Rough figures, taken from calculations and perturbed at random

{"formula": "CaF2", "sg": "Fm-3m", "case": "+2 state of the Ti interstitial, fluorite-type, unpaired electrons: 2", "xc": "approximate HSE06", "migration barrier (in all three dimensions) [eV]": 3.31}